Surrogate-model predictions

With surrogate r2SCAN+rVV10, we obtain for Al(001) on ZrO2(−111) (baddeleyite structure) (remark: this method failed a lab check: a work of adhesion's change between two substrates) an interfacial cleavage energy of 1.26 J m⁻².
Calculations on Cu(111) on RhSi(110) (FeSi structure) with surrogate r2SCAN+rVV10 (remark: this method has passed no lab check, and failed one on pairs that react) yield an interfacial cleavage energy of 3.09 J m⁻².
Calculations on VN (100) (Fm-3m)/CaH2 (011) (Pnma) with surrogate r2SCAN+rVV10 (remark: this method failed a lab check: work of separation) yield a work of separation (WoS) of 1.58 J m⁻².
Calculations on P-3m1 Ti2O(10-10) on P42/m La2Pd2O5(110) with surrogate r2SCAN+rVV10 (remark: this method failed a lab check: work of separation) yield a work of separation (WoS) of 5.33 J m⁻².
Calculations on Cmce Ba2PdF6(100) on Pnnm In4Te3(010) with surrogate r2SCAN+rVV10 yield a work of separation (WoS) of 0.45 J m⁻².
Calculations on the interface between Al (111) and rhombohedral trifluoride-type AlF3 (10−10) with surrogate r2SCAN+rVV10 (remark: this method failed a lab check: a work of adhesion's change between two substrates) yield an interfacial cleavage energy of 0.29 J m⁻².
Calculations on TmMg (100) (Pm-3m)/HfO2 (001) (P42/nmc) with surrogate r2SCAN+rVV10 (remark: this method failed a lab check: work of separation) yield a work of separation (WoS) of 2.72 J m⁻².
Calculations on MoP2 (010) (Cmc21)/Dy (0001) (P63/mmc) with surrogate r2SCAN+rVV10 yield a work of separation (WoS) of 3.33 J m⁻².